Calculated results with some random noise added

Crystal, Symmetry, System, Functional, Remark, Result
wurtzite AlN, P63mc, nearest-neighbor pair of a Zr_Al substitution and a Be_Al substitution, approximate HSE06, -, pair binding energy at total charge 0 0.7 eV
wurtzite ZnO, P63mc, Al_Zn-V_Zn complex, approximate HSE06, -, binding energy (positive if they attract) (Al_Zn(+1) + v_Zn(-1) → Al_Zn–v_Zn(0)) 0.57 eV
SiC, F-43m, "Te_Si + V_Si complex carrying total charge +1, 3C, unpaired electrons: 1", approximate r2SCAN, -, migration energy (in all three dimensions) 5.75 eV
monoclinic HfO2, P21/c, complex of N on the O site and Si at a Hf site, approximate HSE06, N_O–Si_Hf(+5) can rearrange into a lower defect, pair binding energy (N_O(+4) + Si_Hf(+1) → N_O–Si_Hf(+5)) 2.13 eV